CuS (F-43m); ML-r2SCAN, quasi-harmonic to first order; mean linear thermal expansion coefficient at 300 K from r2SCAN 8 ×10⁻⁶ K⁻¹
MnW4O10 (I41/a), (211) surface; an ML model of the study of adsorption in HSE06+D4 (starting from r2SCAN's structures); H2O adsorption energy (HSE06+D4) -1.4 eV
Al8ZnGa9Fe4Ag2 (Immm); ML-DFT (r2SCAN) (remark: without LO-TO splitting); maximum zone-center phonon frequency (no LO-TO splitting) 381 cm⁻¹
In0.1875Ga0.8125As0.5625P0.4375/In0.6875Ga0.3125As0.875Sb0.125, pseudomorphic on GaAs(001); ML-HSE06 with spin–orbit coupling (remark: this method failed a lab check); ΔE_c (In0.6875Ga0.3125As0.875Sb0.125 relative to In0.1875Ga0.8125As0.5625P0.4375) -0.6 eV
SrRuO3 (R-3c), O migration by the interstitial mechanism, path: the easiest; ML-r2SCAN on a learned potential's paths; E_mig 1.0 eV
zirconium trisulfide monolayer supported on indium (001); ML-r2SCAN+rVV10 with HSE06 band edges (remark: this method failed a lab check); n-type barrier height 0.1 eV
Cu3Pd3Te8 (R-3m); ML-r2SCAN+rVV10; estimated electronic band gap 0.0 eV
Ca7Ta3Ti4Ni8Ge7 (P-4m2); ML-hybrid DFT (HSE06); estimated electronic band gap 0.0 eV
BiAsTe3 (R3m); ML-r2SCAN+rVV10; compression modulus 32 GPa
rhombohedral magnesium cyanamide (01-12)/cubic silicon (110) junction, lattice match 2; ML-r2SCAN+rVV10 with HSE06 band edges; ΔE_v (MgCN2 relative to Si) -2.7 eV
Li4Y3BiS8 (R-3m), V_S⁰, sulfur chemical potential at its upper limit; ML-DFT (r2SCAN); energy of formation 3.4 eV
Pr3GdAl8Bi4O24 (Imm2); ML-hybrid DFT (HSE06); high-frequency dielectric constant 4.5
Ba4ZrSb4 (P-1), (011) surface; ML-RPBE; CO adsorption energy (RPBE) -0.5 eV
Ca2Y13In13Pd2 (P4/mmm); ML-DFT (r2SCAN); rigidity modulus 28 GPa
zirconium trisulfide monolayer supported on zirconium ditelluride; ML-r2SCAN+rVV10 with HSE06 band edges (remark: this method failed a lab check); n-type barrier height 0.4 eV
(10-12)-oriented Pa3BeB5 surface (P-6m2); ML-DFT (r2SCAN); surface formation energy 2.2 J/m2
CuPt2S4 (P2/m), N_S, at the allowed chemical potentials that minimize its formation energy; ML-r2SCAN with HSE06 band edges (remark: further charges may be stable); formation energy for E_F in the middle of the band gap 3.7 eV
MgNi5As4 (Cmc2_1); ML-r2SCAN+rVV10; rigidity modulus 43 GPa
HgIn2O4 (Fd-3m), Hg_i; ML-r2SCAN with HSE06 band edges (remark: further charges may be stable); transition level ε(+1/0) measured from the VBM 1.5 eV
Ga10Ni13Pd13 (P3m1); ML-DFT (r2SCAN); rigidity modulus 53 GPa
R-3m KErS2(10-11) on P-1 CaGe2O5(10-1); ML-r2SCAN+rVV10 (remark: this method failed a lab check); W_sep 1.0 J/m2
non-crystalline Hf0.74Al0.15Ga0.11O1.87; ML-r2SCAN+rVV10 (remark: a learned potential made the glass); modulus of elasticity in tension 149 GPa
TiCo2SbTe2CO13 (P-1); ML-r2SCAN+U; rigidity modulus 49 GPa
(1 1 1)-oriented ZrMnC surface (F-43m); ML-DFT (r2SCAN); E_vac − E_F 3.8 eV
non-crystalline As32Ge16Se5Si7Te40; an ML model of a learned potential; density 4.9 g/cc
Al2Si3Ni11 (Pcca); ML-r2SCAN, quasi-harmonic to first order; mean linear thermal expansion coefficient at 300 K from r2SCAN 11 ×10⁻⁶ K⁻¹
non-crystalline Ge3Se32Si4Te61; ML-r2SCAN with HSE06's shift (remark: a learned potential made the glass; this method failed a lab check); estimated Tauc band gap 0.7 eV
Sr3In2P4 (Pnnm); ML-DFT (r2SCAN); ε(0) 16
a-BeO0.61N0.26 gate dielectric on tungsten diselenide monolayer; ML-r2SCAN with hybrid band edges (remark: a learned potential made the glass; this method failed a lab check); electron tunneling barrier 3.0 eV
(1 0 0)-oriented Ba4Bi2O9 surface (P2_1/c); ML-DFT (r2SCAN); valence band maximum below the vacuum level 4.2 eV
(1 1 0)-oriented PrNi3Zn surface (Pm-3m); ML-DFT (r2SCAN); surface formation energy 1.4 J/m2
Zn7SiPd9Pt3 (P2_1/m), interchange of one Pt atom and one Si atom, charge: 0; ML-DFT (r2SCAN); formation energy of a pair of neighbouring anti-site defects 1.5 eV